Predictions of a model fitted to DFT for real and hypothetical materials (not calculations):

Task: estimate the ML-r2SCAN meta-GGA result for LaO6RhTe [#163] (remark: without LO-TO splitting).
Answer: top zone-centre optical mode 702 cm⁻¹

Q: What does ML-r2SCAN meta-GGA give for La2LiNiO2S2 [#115]?
A: The estimated bandgap is 0.28 eV.

Task: estimate the ML-r2SCAN meta-GGA result for sodium germanate [#144].
Answer: optical permittivity ε_opt 2.60

Task: estimate the ML-HSE06 hybrid DFT result for the (001) surface of NaSbTeO6 [Imma] (from the bulk band edges).
Answer: IP 7.95 eV

Q: What does ML-r2SCAN meta-GGA give for F15Fr2Na9S9Te3 [#146]?
A: The hole effective mass is 12.0 m_e.

Q: What does ML-r2SCAN meta-GGA give for Cr2Ru9Ti [#160]?
A: The incompressibility is 258 GPa.

Q: What does ML-r2SCAN with HSE06 band edges give for the Zr5Te4/Si(110) metal-semiconductor junction (remark: this method failed a lab check)?
A: The n-type Schottky barrier is 0.44 eV.

Task: estimate the ML-r2SCAN meta-GGA result for Sc4Sn3S [Cmmm].
Answer: intrinsic resistivity at 300 K 33.6 micro-ohm cm

Q: What does ML-r2SCAN+rVV10 give for Ag2CdSe3SnTe [#8]?
A: The incompressibility is 48.2 GPa.

Q: What does ML-r2SCAN+rVV10 give for the (102) surface of ScIn17N18 [I-42m]?
A: The IP is 5.24 eV.

Task: estimate the ML-r2SCANh result for O10Sn2Ti3 [#60].
Answer: optical permittivity ε_opt 5.24

Task: estimate the ML-r2SCAN+rVV10 result for Br4Na3Rb [#115].
Answer: hole effective mass 2.63 m_e

Task: estimate the ML-r2SCAN meta-GGA result for CuO2Sn [#122].
Answer: average linear thermal expansion coefficient at 300 K 12.0 ×10⁻⁶ K⁻¹

Task: estimate the ML-HSE06 + spin-orbit coupling result for the SiGe (Ge content 37.5%)/SiGe (Ge content 25%) interface (substrate: Si0.71875Ge0.28125(001)) (remark: this method failed a lab check).
Answer: ΔE_v (first layer relative to the second layer) 0.12 eV

Task: estimate the ML-HSE06 hybrid DFT result for O32TiZr15 [#1].
Answer: optical permittivity ε_opt 4.63

Q: What does ML-HSE06 with spin-orbit coupling where it matters, averaged at 300 K, over all directions give for CaMg5As4 [P-3m1]?
A: The average effective mass of holes with the HSE06 hybrid functional is 0.41 m_e.